| Crystal | Method | Remark | Work of separation [J/m²] |
|---|---|---|---|
| Pnma Pt2Ge3(100) on R-3m RbHoSe2(10-14), fit 2 | ML-r2SCAN+rVV10 | this method failed a lab check | 1.0 |